# A fitted model's guesses for possibly hypothetical materials

ML-DFT-r2SCAN predicts that a dilute Ni solute in Rh [P63/mmc] has a dissolution energy from the elemental solute of 0.2 eV.
ML-DFT-r2SCAN predicts that SrCa4GaAgPd4 [Pmmn] has a plasma frequency ω$_p$ of 3.3 eV.
ML-DFT-HSE06 predicts that triclinic C$_6$H$_{18}$NiBaN$_4$Sb$_2$Se$_5$ [P-1] has an estimated band gap of 2.2 eV.
ML-r²SCAN+rVV10 predicts that SiC$_{0.2}$N$_{1.022}$ glass (ρ = 2.043 g/cm³) (remark: a learned potential made the glass) has a formation energy E$_f$ of -0.7 eV atom⁻¹.
ML-DFT-r2SCAN gives trigonal Ag1 Hf3 S18 Sn6 [P-3m1] an estimated band gap of 0.0 eV.
ML-r²SCAN with HSE06 band edges predicts that S on O's site in CaSiO3 [P21/c] (in the growth that favours it most) (remark: further charges may be stable) has a midgap formation energy of 1.2 eV.
ML-PBEsol+U predicts that orthorhombic Br4 Fe1 Sr1 [Cmc2$_1$] has a high-frequency dielectric constant ε$_∞$ of 3.7.
ML-DFT-r2SCAN gives tetragonal Co2 Mg1 Pd1 [P4/mmm] a shear modulus of 58 GPa.
ML-r²SCAN with HSE06 band edges predicts that antisite tantalum on the potassium sublattice (Ta$_{\mathrm{K}}$) in monoclinic Al1 As3 K9 S34 Ta6 [Cc] (remark: further charges may be stable) has a donor level (+/0) above E$_v$ of 1.1 eV.
ML-DFT-HSE06 predicts that manganese on the lithium site (Mn$_{\mathrm{Li}}$) in hexagonal La1 Li1 Se2 [P-62m] (remark: further charges may be stable) has a donor level (+/0) above E$_v$ of 1.9 eV.
ML-r²SCAN with hybrid band edges gives gallium nitride covered by amorphous Ti$_{0.9}$Ca$_{0.1}$O$_{1.9}$ (remark: a learned potential made the glass; this method failed a lab check) a conduction-band offset ΔE$_c$ (insulator minus the semiconductor) of 0.7 eV.
ML-HSE06+SOC gives the germanium/Si$_{1-x}$Ge$_x$ (x = 0.875) interface, coherently strained to (001)-oriented InP (remark: this method failed a lab check) a valence band offset ΔE$_v$ (positive if lower in the second layer) of 0.1 eV.